Machine-learning estimates, not calculations

Calculations on an As_C substitution next to a phosphorus atom occupying a silicon site in 4H-SiC with ML-estimated HSE06 yield a binding energy of the complex formed via As_C(+1) + P_Si(+1) + 2 e⁻ → As_C–P_Si(0) of 0.77 eV. Calculations on the C_i-Cu_i complex in β-Ga2O3 with estimated HSE06 yield a binding energy (positive if they attract) (C_i(+1) + Cu_i(+1) → C_i–Cu_i(+2)) of -0.06 eV. With ML-HSE06, we obtain for In on Zr's site next to N on O's site in monoclinic ZrO2 [P21/c] a binding energy (positive if they attract) (Fermi level at the host's own trapped hole's level) of 1.26 eV. Calculations on a nearest-neighbor pair of Sn in place of one Hf atom and Na on the Hf site in monoclinic HfO2 [P21/c] with estimated HSE06 yield a binding energy (positive if they attract) (between neutral defects) of 0.31 eV.